Estimates for ideal, clean interfaces

Q: What does surrogate r2SCAN+rVV10 give for Pbam Ru5Si3(110) on Im-3m W(110)?
A: The work of separation (WoS) is 5.13 J m-2.

Task: estimate the surrogate r2SCAN+rVV10 result for rhombohedral RbHoS2(10-11) covered by tetragonal WSi2(001) (remark: this method failed a lab check: work of separation).
Answer: work of separation (WoS) 0.77 J m-2

Q: What does surrogate r2SCAN+rVV10 give for Im-3m Ta(110) on Fm-3m Pt(100)?
A: The work of separation (WoS) is 6.88 J m-2.

Q: What does surrogate r2SCAN+rVV10 give for δ-UO3(100) covered by tetragonal ZnGa2Te4(100)?
A: The work of separation (WoS) is 0.38 J m-2.

Task: estimate the surrogate r2SCAN+rVV10 result for chalcopyrite CuInTe2(110) covered by rhombohedral Bi(01-12) (remark: this method failed a lab check: work of separation).
Answer: work of separation (WoS) 0.35 J m-2

Q: What does surrogate r2SCAN+rVV10 give for Ti(0001) in contact with Nb-terminated Nb2AlC(0001) (remark: this method has passed no lab check, and failed one on pairs that react)?
A: The interfacial cleavage energy is 4.88 J m-2.

Task: estimate the surrogate r2SCAN+rVV10 result for fcc Co(111) covered by hexagonal MnBi(10-10).
Answer: work of separation (WoS) 2.45 J m-2

Q: What does surrogate r2SCAN+rVV10 give for tetragonal GeO2(101) covered by γ′-Cu3Al(100) (remark: this method failed a lab check: work of separation)?
A: The work of separation (WoS) is 1.92 J m-2.

Task: estimate the surrogate r2SCAN+rVV10 result for V(110) in contact with LiNbO3(11−20) (remark: this method failed a lab check: a work of adhesion's change between two substrates).
Answer: interfacial cleavage energy 2.99 J m-2

Task: estimate the surrogate r2SCAN+rVV10 result for monoclinic HfS3(001) covered by anti-PbCl2-type Cs2S(100).
Answer: work of separation (WoS) 0.37 J m-2

Task: estimate the surrogate r2SCAN+rVV10 result for orthorhombic BaH2(001) covered by hexagonal Ti2InN(0001) (remark: this method failed a lab check: work of separation).
Answer: work of separation (WoS) 1.53 J m-2

Task: estimate the surrogate r2SCAN+rVV10 result for cubic YSe(100) covered by orthorhombic CuTe(001).
Answer: work of separation (WoS) 1.06 J m-2

Task: estimate the surrogate r2SCAN+rVV10 result for Y(0001) in contact with MoB2(10−14) (remark: this method has passed no lab check, and failed one on pairs that react).
Answer: interfacial cleavage energy 3.62 J m-2

Task: estimate the surrogate r2SCAN+rVV10 result for tetragonal MnF2(100) covered by fcc Pt(111) (remark: this method failed a lab check: work of separation).
Answer: work of separation (WoS) 0.59 J m-2

Task: estimate the surrogate r2SCAN+rVV10 result for Pm-3m CoAl(110) on P63/mmc CaIn2P2(0001) (remark: this method failed a lab check: work of separation).
Answer: work of separation (WoS) 2.3 J m-2

Q: What does surrogate r2SCAN+rVV10 give for c-BN(110) covered by hexagonal SrIn2P2(0001)?
A: The work of separation (WoS) is 0.96 J m-2.

Task: estimate the surrogate r2SCAN+rVV10 result for RuAl(110) in contact with MgO(001) (remark: this method failed a lab check: a work of adhesion's change between two substrates).
Answer: interfacial cleavage energy 0.95 J m-2

Task: estimate the surrogate r2SCAN+rVV10 result for Im-3m Cr(100) on I4/mmm Gd2BiO2(001).
Answer: work of separation (WoS) 2.3 J m-2

Task: estimate the surrogate r2SCAN+rVV10 result for Fm-3m ZrO2(110) on Pca21 HfO2(110).
Answer: work of separation (WoS) 3.76 J m-2

Task: estimate the surrogate r2SCAN+rVV10 result for P-3m1 Ta2C(0001) on P-6m2 ZrTe(10-10).
Answer: work of separation (WoS) 2.24 J m-2

Q: What does surrogate r2SCAN+rVV10 give for P6/mmm YGa2(10-11) on P63/mmc V2GaC(0001)?
A: The work of separation (WoS) is 3.45 J m-2.

Task: estimate the surrogate r2SCAN+rVV10 result for rhombohedral Bi3Se4(0001) covered by cubic YB12(100).
Answer: work of separation (WoS) 1.34 J m-2

Q: What does surrogate r2SCAN+rVV10 give for orthorhombic Sc2Te3(001) covered by orthorhombic YSi(010) (remark: this method failed a lab check: work of separation)?
A: The work of separation (WoS) is 1.11 J m-2.

Q: What does surrogate r2SCAN+rVV10 give for CoAl(110) in contact with LiYF4(112) (remark: this method failed a lab check: a work of adhesion's change between two substrates)?
A: The interfacial cleavage energy is 0.54 J m-2.